# Values estimated by a neural network for possibly hypothetical materials (not calculations)

## La2TeS2 (Immm)
ML-r²SCAN+rVV10 results
shear modulus G: 16.3 GPa

## La4Nb2P2C3N3 (C2/m)
ML-r2SCAN results
shear modulus G: 60 GPa